{"compound": "amorphous SiO2/HfO2 with a mixed-oxide dipole layer (75% Ti, 25% Ga)", "method": "ML-r²SCAN", "remark": "a learned potential made the glass; this method failed a lab check; the HfO2 is largely crystalline", "V_th shift [V]": -0.010}
{"compound": "BaV3NS4", "space_group": "#59", "method": "ML-r²SCAN", "enthalpy of formation [eV per atom]": -1.47}
{"compound": "F-43m DyNiSb(100) covered by Fm-3m strontium telluride (100)", "method": "ML-r2SCAN+rVV10 with HSE06 band edges", "remark": "4f levels left out", "VBM of SrTe relative to DyNiSb [eV]": -1.69}
{"compound": "a-Pb38.7Mg8B3.5O45.3N4.5", "method": "ML-r2SCAN with HSE06's shift", "remark": "a learned potential made the glass; this method failed a lab check", "predicted Tauc gap [eV]": 2.77}
{"compound": "Ca3Fe2(GeO3)6", "space_group": "#167", "method": "ML-r2SCAN+U", "remark": "without LO-TO splitting", "highest Γ-point phonon frequency [1/cm]": 854}
{"compound": "CsLiMnSe2", "space_group": "I-4m2", "method": "ML-r2SCAN+rVV10", "electron effective mass m* [m_0]": 1.63}
{"compound": "Sr3Ca4LaCu4Si12", "space_group": "#69", "method": "ML-r²SCAN", "enthalpy of formation [eV per atom]": -0.54}
{"compound": "Co7Ge4", "space_group": "Cm", "method": "ML-r²SCAN", "plasma energy [eV]": 2.31}
{"compound": "C14H10O5", "space_group": "#15", "method": "ML-DD-r2SCANH with spin-orbit coupling", "predicted VBM–CBM gap [eV]": 4.60}
{"compound": "W", "space_group": "Im-3m", "system": "dilute Y solute", "method": "ML-r²SCAN", "solution energy referenced to the solute's elemental chemical potential [eV]": 2.49}
{"compound": "interface between niobium(110) and platinum silicide (210)", "method": "ML-r2SCAN+rVV10", "remark": "this method failed a lab check", "work of separation W_sep [J/m²]": 3.73}
{"compound": "TiN (titanium(III) nitride)", "space_group": "#225", "method": "ML-GGA-PBEsol", "ρ(300 K) [μΩ-cm]": 13.4}